formula; space group; system; functional; remark; result
(001) Cs₂InBTe₅ surface; P-1; -; an ML model of the study of adsorption in HSE06 (starting from r²SCAN's structures); -; adsorption energy of H2O by HSE06 -0.36 eV
amorphous Zr39Ti36Ge25 oxide; -; -; ML-r²SCAN+rVV10; a learned potential made the glass; formation energy -3.04 eV/atom
Fe₅Cu₅As₃P₂I₅; P-42m; -; ML-r²SCAN+rVV10; -; estimated band gap 0.00 eV
PbCu₂O₄; I4₁/a; -; ML-r²SCAN+U and HSE06; -; static dielectric constant 16.1
ScNiSb(110)/orthorhombic BaTiO₃(100) interface, coincidence cell 2; -; -; ML-r²SCAN+rVV10; this method failed a lab check; work of separation 1.53 J/m²
CuGaO₂(01-12)/CaB₂O₄(001) heterointerface; -; -; ML-r²SCAN+rVV10 with HSE06 band edges; -; valence offset (film less substrate) 2.50 eV
Ba2PbTiO6; Fm-3m; (311) surface; ML-r2SCAN meta-GGA; -; ionization energy 5.07 eV
(010) Cs₅SnAs₂P surface; Pnma; -; ML-r2SCAN meta-GGA; -; ionization energy 1.95 eV